ML-r²SCAN+rVV10 with HSE06 band edges predicts that cubic CaS (100) with a trigonal Ta₂C (01-11) overlayer (remark: this method failed a lab check) has an n-type barrier height of 0.5 eV. ML-r²SCAN+rVV10 with HSE06 band edges predicts that scheelite-type HfGeO₄ (103) with a tetragonal Pt₃Ge (112) overlayer (remark: this method failed a lab check) has an n-type barrier height of 3.2 eV. ML-r²SCAN+rVV10 with HSE06 band edges gives orthorhombic Ca₂Ga₂O₅ (010) with a hexagonal TaSi₂ (10-10) overlayer (remark: this method failed a lab check) an n-type barrier height of 0.6 eV. ML-r²SCAN+rVV10 with HSE06 band edges gives cubic PbS (100) with a rhombohedral SrSn₂As₂ (0001) overlayer (remark: this method failed a lab check) an n-type barrier height of -0.2 eV. ML-r²SCAN+rVV10 with HSE06 band edges gives tetragonal NaMgAs (001) with a fcc Cu (110) overlayer (remark: this method failed a lab check) an n-type barrier height of 0.3 eV. ML-r²SCAN+rVV10 with HSE06 band edges predicts that cubic CsHgF₃ (100) with a tetragonal ZrSiSe (001) overlayer (remark: this method failed a lab check) has an n-type barrier height of 0.3 eV. ML-r²SCAN+rVV10 with HSE06 band edges predicts that orthorhombic CsS (101) with a rhombohedral NiS (02-21) overlayer (remark: this method failed a lab check) has an n-type barrier height of 2.3 eV. ML-r²SCAN+rVV10 with HSE06 band edges predicts that hexagonal PrBr₃ (10-10) with a cubic LaZn (110) overlayer (remark: this method failed a lab check; 4f levels left out) has an n-type barrier height of 0.5 eV. ML-r²SCAN+rVV10 with HSE06 band edges predicts that cubic KZnF₃ (110) with a tetragonal YSi₂ (103) overlayer, lattice match 2 (remark: this method failed a lab check) has an n-type barrier height of 1.7 eV. ML-r²SCAN+rVV10 with HSE06 band edges predicts that Im-3m Li(110) on Fddd RuAl2(001) (remark: this method failed a lab check) has an n-type barrier height of 0.8 eV. ML-r²SCAN+rVV10 with HSE06 band edges gives tetragonal ZnP₂ (001) with a monoclinic Ir₄Si₅ (001) overlayer (remark: this method failed a lab check) an n-type barrier height of 0.9 eV. ML-r²SCAN+rVV10 with HSE06 band edges predicts that monoclinic Ga₂S₃ (010) with a hexagonal Zr (0001) overlayer (remark: this method failed a lab check) has an n-type barrier height of 1.2 eV. ML-r²SCAN+rVV10 with HSE06 band edges predicts that cubic AlP (110) with a cubic TiW (110) [bcc (110)] overlayer (remark: this method failed a lab check) has an n-type barrier height of 0.4 eV. ML-r²SCAN+rVV10 with HSE06 band edges gives cubic ZnS (110) with an orthorhombic BaAg₂ (011) overlayer, lattice match 2 (remark: this method failed a lab check) an n-type barrier height of 1.2 eV. ML-r²SCAN+rVV10 with HSE06 band edges gives sulvanite-type Cu₃VSe₄ (110) with a tetragonal TaO₂ (110) overlayer (remark: this method failed a lab check) an n-type barrier height of 0.7 eV. ML-r²SCAN+rVV10 with HSE06 band edges predicts that cubic C (111) with a monoclinic CoGe (100) overlayer, lattice match 3 (remark: this method failed a lab check) has an n-type barrier height of 4.4 eV. ML-r²SCAN+rVV10 with HSE06 band edges predicts that tetragonal AlGaAs₂ (112) [zincblende (110)] with a fluorite-type NiSi₂ (110) overlayer (remark: this method failed a lab check) has an n-type barrier height of 0.8 eV. ML-r²SCAN+rVV10 with HSE06 band edges predicts that hexagonal InGaO₃ (11-20) with a B2 ErMg (100) overlayer (remark: this method failed a lab check; 4f levels left out) has an n-type barrier height of -0.3 eV. ML-r²SCAN+rVV10 with HSE06 band edges predicts that tetragonal AgGaS₂ (101) with a tetragonal CoPt (001) overlayer (remark: this method failed a lab check) has an n-type barrier height of 0.9 eV. ML-r²SCAN+rVV10 with HSE06 band edges predicts that Pnma PtSi(101) on R-3m Bi2Te3(0001) (remark: this method failed a lab check) has an n-type barrier height of -0.7 eV. ML-r²SCAN+rVV10 with HSE06 band edges gives orthorhombic AlInN₂ (110) [wurtzite (10-10)] with a cubic TiN (100) overlayer (remark: this method failed a lab check) an n-type barrier height of 0.3 eV. ML-r²SCAN+rVV10 with HSE06 band edges gives cubic SrO (100) with a hexagonal Ru (0001) overlayer, lattice match 2 (remark: this method failed a lab check) an n-type barrier height of 2.2 eV. ML-r²SCAN+rVV10 with HSE06 band edges gives monoclinic ZrO₂ (110) with a trigonal Sb₂Te (0001) overlayer (remark: this method failed a lab check) an n-type barrier height of 2.5 eV. ML-r²SCAN+rVV10 with HSE06 band edges gives orthorhombic CuSbS₂ (001) with a fcc Cu (111) overlayer (remark: this method failed a lab check) an n-type barrier height of 0.5 eV.